Predictions of a model fitted to DFT for possibly hypothetical materials (not simulated directly).

Calculations on cubic carbon(111) on top of lanthanum oxysulfide (0001) with ML-r2SCAN+rVV10 (remark: this method failed a lab check) yield a work of separation per unit area of 2.28 J m-2. With ML-r2SCAN, we obtain for the Ge impurity in Cu at T = 550 K a free energy of solute segregation to grain boundaries of -0.39 eV. With ML-r2SCAN with hybrid band edges, we obtain for a-Pr0.6Al0.4O1.5 on top of InAlAs2 (remark: a learned potential made the glass; this method failed a lab check; 4f levels left out) a conduction band offset (CBO, barrier for electrons) of 1.93 eV. With an ML model of the study of adsorption in HSE06 (starting from r2SCAN's structures), we obtain for the (0001) facet of Al3Rh2Sc in P6/mmm, No. 191 a HSE06 adsorption energy of CO of -1.61 eV. With ML-r2SCAN on a learned potential's paths, we obtain for Ir migration by the vacancy mechanism in IrB in P63/mmc (path: the easiest) a migration energy of 3.04 eV. Calculations on the (100) surface of LiSbF4 in P213 with ML-r2SCAN yield a surface energy of 0.25 J m-2. With ML-r2SCAN+rVV10, we obtain for silicon lutetium oxynitride glass (Lu/(Si+Lu) = 0.08, N/(N+O) = 0.25) (remark: a learned potential made the glass) a Young's modulus E of 106 GPa. Calculations on MgSr2WN4 in Pmn21 with ML-r2SCAN yield an effective hole mass of 2.19 m₀. Calculations on Ni2B on ZnS(110) with ML-r2SCAN with HSE06 band edges (remark: this method failed a lab check) yield an n-type Schottky barrier height of 1.39 eV. With ML-r2SCAN, we obtain for Hg7Ni4BeS4 in Amm2, No. 38 an E_f of -0.23 eV per atom. With ML-r2SCAN+rVV10 with HSE06 band edges, we obtain for Cmcm TiSi2(001) on P-3m1 La2O2S(0001), fit 2 (remark: this method failed a lab check) an n-type Schottky barrier height of 1.12 eV. With ML-r2SCAN, we obtain for the (10-11) surface of Sc3CuAl3Ge2 in P-62m a WF of 3.72 eV. With ML-HSE06, we obtain for GaScZnSe2S2 in C2, No. 5 an electronic dielectric constant of 6.11. With ML-r2SCAN, we obtain for WMoRe2K6O16 in Cc, No. 9 an average electron effective mass of 18.8 m₀. Calculations on In5Ag6Sc in C2/m, No. 12 with ML-r2SCAN yield a free-carrier plasma frequency of 4.90 eV. With ML-r2SCAN+rVV10, we obtain for V_Se^{0} in PuCeLi2Se4 in P2/m, No. 10 (selenium chemical potential at its upper limit) a formation enthalpy of 4.31 eV. With an ML model of a learned potential, we obtain for S0.71Si0.13Sb0.1Te0.06 glass a dens. of 2.64 g/cm^3. With ML-r2SCAN, we obtain for PtNaIO6 in P312, No. 149 (at a temperature of 300 K) a κ_L (isotopically pure) of 11.7 W/m-K. Calculations on W_Nb in In4NbPa2AsO16 in P1, No. 1 (at the allowed chemical potentials that minimize its formation energy) with ML-r2SCAN with HSE06 band edges (remark: further charges may be stable) yield a midgap formation energy of -0.95 eV. Calculations on single-layer lead iodide on a hafnium ditelluride electrode with ML-r2SCAN+rVV10 with HSE06 band edges (remark: this method failed a lab check) yield an n-type Schottky barrier height of 0.64 eV. Calculations on V_C^{0} in CoYCa2C4 in Cc, No. 9 (carbon chemical potential at its upper limit) with ML-r2SCAN yield a formation enthalpy of 1.63 eV. With ML-r2SCAN, we obtain for (Sr,Pr)O_x-inserted amorphous SiO2/HfO2 (inserted cations: 75% Sr, 25% Pr) (remark: a learned potential made the glass; this method failed a lab check; the HfO2 is largely crystalline) a threshold voltage shift of -1.053 V. With ML-r2SCAN, we obtain for the (001) surface of Zr2NbIn5 in I4/mmm a WF of 3.91 eV. Calculations on Fe4TiBa4SiO14 in Cm, No. 8 with ML-r2SCAN+U+rVV10 yield a predicted band gap of 2.64 eV. Calculations on SbZrF7 in P2_1, No. 4 (at a temperature of 300 K) with ML-r2SCAN yield a κ_L (isotopically pure) of 0.78 W/m-K. With ML-r2SCAN+rVV10 with HSE06 band edges, we obtain for Cl_O in nickel(IV) oxide in P-3m1, No. 164 (remark: further charges may be stable) a (0/-) defect level above the top of the valence band of 2.08 eV. Calculations on tetragonal germanium dioxide (110) on top of lithium fluoride (100) with ML-r2SCAN+rVV10 (remark: this method failed a lab check) yield a work of separation per unit area of 0.52 J m-2. Calculations on K on Ba's site in BaCuScS3 in Cmcm with ML-HSE06 (remark: further charges may be stable) yield a (+/0) defect level above the top of the valence band of 0.01 eV. With an ML model of the study of a defect (r2SCAN+rVV10, against HSE06's band edges, with one trapped carrier's self-interaction removed), we obtain for Si_Al in Al2Te2Se in Imm2, No. 44 (remark: further charges may be stable) an energy of formation of the defect with the Fermi energy at the gap centre, in the growth limit that favours it of 0.99 eV. Calculations on Al4CuAg3Ca2 in P-4m2, No. 115 with ML-r2SCAN yield a predicted band gap of 0.00 eV. Calculations on PtIn6Sr2 in Fm-3m, No. 225 with ML-r2SCAN yield a free-carrier plasma frequency of 4.89 eV. Calculations on CaCu5In in Pnma with ML-r2SCAN yield an electron-phonon resistivity at 300 K of 16.5 μΩ cm.